Task: estimate the ML-r2SCAN+rVV10 with HSE06 band edges result for monolayer BiOI on Ta(110) (remark: this method failed a lab check).
Answer: Schottky barrier Φ_n -0.63 eV

Task: estimate the ML-r2SCAN+rVV10 result for V3Mg7 in P4/mmm.
Answer: predicted band gap 0.00 eV

Q: What does ML-DFT (r2SCAN) give for amorphous Si56Nb30Ti14 oxide (remark: a learned potential made the glass)?
A: The static dielectric constant is 8.3.

Q: What does an ML model of a learned potential give for a-Si–Sb–Te (3 at.% Si, 6 at.% Sb and 91 at.% Te)?
A: The density (d) is 5.81 g/cm³.